Machine-learning estimates, not calculations

orthorhombic Ru$_2$Si(100)/cubic Si(110) junction by ML-r²SCAN+rVV10 (remark: this method failed a lab check: work of separation) => separation work 4.87 J m⁻²
hexagonal YGa$_2$(0001)/tetragonal CuAu(110) junction by ML-r²SCAN+rVV10 => separation work 3.1 J m⁻²
α-W(100)/monoclinic TaON(100) junction by ML-r²SCAN+rVV10 (remark: this method failed a lab check: work of separation) => separation work 2.89 J m⁻²
rutile-type CoF$_2$(100)/cubic ZnS(100) junction by ML-r²SCAN+rVV10 => separation work 1.01 J m⁻²
monoclinic Zn$_2$V$_2$O$_7$(110)/monoclinic LuTaO$_4$(010) junction by ML-r²SCAN+rVV10 => separation work 1.71 J m⁻²
Pnma SrNbO3(010) on P4/nmm PaAs2(001) by ML-r²SCAN+rVV10 => separation work 1.87 J m⁻²
tetragonal Ti$_2$N(110)/hexagonal ZnO(11$\bar{2}$0) junction by ML-r²SCAN+rVV10 (remark: this method failed a lab check: work of separation) => separation work 3.5 J m⁻²
hexagonal CuAlO$_2$(10$\bar{1}$0)/cubic AgCl(100) junction by ML-r²SCAN+rVV10 => separation work 0.56 J m⁻²